Predictions of a model fitted to DFT

According to ML-r²SCAN with HSE06 band edges, a v_Al center in monoclinic Al2GaBiO6 [P21/m] (under the most favorable growth conditions for the defect) (remark: further charges may be stable) has a formation energy (E_F = E_g/2) of 1.54 eV.

At the ML-HSE06 level, orthorhombic ZrK3S3 [P212121] shows a predicted energy band gap of 1.46 eV.

According to ML-RPBE, the (311) surface of cubic RuCo4Sc [F-43m] has a C adsorption energy (RPBE) of 1.29 eV.

At the ML-r2SCAN level, TaPt9Zn2 [P4/mmm] shows a bulk elastic modulus of 249 GPa.

At the ML-r²SCAN+rVV10 level, cubic AgCl (100) on a tetragonal CuInSe2 (110) substrate (remark: this method failed a lab check) shows an ideal work of separation of 0.64 J m-2.

According to ML-r2SCAN, triclinic TlPTeO5 [P-1] has a hole effective mass m_h* of 2.59 m₀.

At the ML-r2SCAN level, tetragonal CrPbO4 [I41/amd] shows a bulk elastic modulus of 73 GPa.

According to ML-r2SCAN, the (10-10) surface of trigonal La7C54 [P-31m] has a surface energy σ of 1.72 J m-2.

At the ML-r²SCAN+rVV10 level, monoclinic NpLaK2S6 [P21/c] shows a CBM effective mass of 15.9 m₀.

According to ML-HSE06, triclinic Sn4Al6Sr2BaGe2O24 [P1] has a predicted energy band gap of 4.81 eV.

According to ML-r2SCAN, hexagonal Nb3Y2CaSrSi5 [P-62m] has a predicted energy band gap of 0.00 eV.

According to ML-r²SCAN+U, monoclinic Au2Mo2NiO8 [C2] has a shear modulus G of 15.2 GPa.